Provenance: each value below was estimated by a machine-learned model emulating the named method, and none was calculated or measured. Some random noise has been added.

Within the surrogate r2SCAN meta-GGA approximation, the best-site segregation energy (interface minus semiconductor interior) for one Ta atom in an interstitial position at the boundary between Si (001) and a film of MgIn (remark: an idealized interface) takes the value -1.6 eV.
The entry for a B–Cl defect pair (B_i–Cl_As) in GaAs records the surrogate HSE06 hybrid DFT E_bind (positive means attraction) for neutral pair from neutral constituents as 2.2 eV.
With surrogate r2SCAN meta-GGA, the best-site segregation energy for interstitial B at the interface of GdSi2 on Si (001) (remark: an idealized interface) is -3.9 eV.
The predicted relaxed separation work for Pt (111) bonded to lithium niobate-type LiNbO3 (11-20) with an amount of Ti equivalent to 0.92 ML in between (remark: not checked against measurements), using surrogate r2SCAN meta-GGA, is 2.9 J m-2.
For the binding energy (> 0 is attractive) for neutral defects for Mg on Y's site next to interstitial H in cubic Y2O3 (Ia-3), the surrogate HSE06 hybrid DFT value is 5.3 eV.
Estimated binding energy Eb (isolated defects minus complex) for neutral pair from neutral constituents for Sc on Si's site next to interstitial Al in α-quartz SiO2 (P3221) (surrogate HSE06 hybrid DFT): about 8.55 eV.
With the surrogate HSE06 hybrid DFT functional, the overall binding energy for a complex of one vacancy and one Al and three Se on adjoining lattice sites in diamond-cubic Ge (remark: all defects neutral) works out to about 6.7 eV.
Our surrogate HSE06 hybrid DFT estimate of the capture energy (drop in energy on adding one neutral interstitial to the neutral cluster) for the vacancy-centred C4V cluster in diamond cubic elemental silicon after capturing the Zr_i defect is 5.7 eV.
Surrogate HSE06 hybrid DFT binding energy (positive if bound) for neutral defects for the hydrogen–tantalum complex (H_i–Ta_i) in Si: 1.8 eV.
For the 1NN complex of Mg on the Mo sublattice with an added Ni atom on top of the layer in MoSe2 monolayer, the neutral-state binding energy expected from surrogate HSE06 hybrid DFT is 2.2 eV.
In the surrogate HSE06 hybrid DFT description of a monovacancy with two B and one Te substituted in its first shell in diamond cubic Si, the vacancy-dopant cluster binding energy (amount by which the neutral cluster lies below all its isolated neutral parts) is 4.57 eV.
The predicted attachment energy (one extra neutral interstitial joining a neutral cluster, positive if bound) for diamond cubic silicon containing an extra N atom between lattice sites attached to a dopant-vacancy complex of composition Al2V, using surrogate HSE06 hybrid DFT, is 5.1 eV.
With surrogate r2SCAN meta-GGA, the segregation energy per atom (most stable interface position minus a position inside the semiconductor) for an interstitial Sc atom at the buried interface of V-covered SiGe (110) (remark: an idealized interface) is about -3.07 eV.
[surrogate r2SCAN+rVV10] The interfacial work of separation (both surfaces relaxed, impurity retained by the one that binds it more strongly) for an overlayer of Zr (0001) on Ti-terminated aluminium diboride-type TiB2 (0001) with 2.9e14 atoms/cm² of H at the buried interface (remark: this method has passed no lab check, and failed one on pairs that react) is 3.9 J m-2.
Within the surrogate r2SCAN meta-GGA approximation, the bulk-to-interface transfer energy (dopant energy at the best interface site minus that in the semiconductor) for In substituting for Ge at the junction of ZrGe and Ge (001) (remark: an idealized interface) takes the value -0.7 eV.
The binding energy (positive if they attract) (between neutral defects) that surrogate HSE06 hybrid DFT assigns to Mn on Si's site next to interstitial Li in diamond cubic Si (Fd-3m) is 1.8 eV.
In surrogate r2SCAN+rVV10, the relaxed interfacial work of separation associated with the interface between Nb (110) and FeB-type HfSi (210) containing 6.6 H atoms per square nanometre (remark: this method has passed no lab check, and failed one on pairs that react) is 3.3 J m-2.
